Estimated by a model fitted to DFT

* alpha-Al2O3 in R-3c, Mo on Al's site next to Nb on Al's site: ML-predicted HSE06 (remark: shallow levels aren't counted) trap level Et − Ev (3+/4+) 1.77 eV